| crystal | symmetry | functional | remark | maximum sphere-projected spin moment [μB] |
|---|---|---|---|---|
| Y2MgAl3Ga3FeSi2 | P-62m | ML-DFT (r2SCAN) | - | 1.50 |
| Mn3GeAs3Pd | P-4m2 | ML-DFT (r2SCAN) | - | 3.83 |
| Y6Co2Mn | C2/m | ML-DFT (r2SCAN) | - | 3.64 |
| Nd2NiO4 | Immm | ML-DFT (r2SCAN) | 4f moments left out | 1.52 |
| Mg5Ga3FePt3 | Immm | ML-DFT (r2SCAN) | - | 2.70 |
| BaCoN3 | C2/m | ML-DFT (r2SCAN) | - | 1.13 |
| WRu2Os | Cmcm | ML-DFT (r2SCAN) | - | 0.42 |
| ScVSb | Pnma | ML-DFT (r2SCAN) | - | 1.98 |
| Mn5Al27VRu | P-3m1 | ML-DFT (r2SCAN) | - | 2.30 |
| V5NiB3 | P4/nmm | ML-DFT (r2SCAN) | - | 0.55 |
| Sc4Ni3Rh | P4/mmm | ML-DFT (r2SCAN) | - | 0.39 |
| Y2MnP6 | Pbam | ML-DFT (r2SCAN) | - | 2.09 |
| Cu5As2Rh2 | P3m1 | ML-DFT (r2SCAN) | - | 0.38 |
| CuHfF6 | P-1 | ML-DFT (r2SCAN) | - | 0.78 |
| Mo7Mn | I4/mmm | ML-DFT (r2SCAN) | - | 3.33 |
| Ba4MnIn10Ge4Pd5 | P3 | ML-DFT (r2SCAN) | - | 4.04 |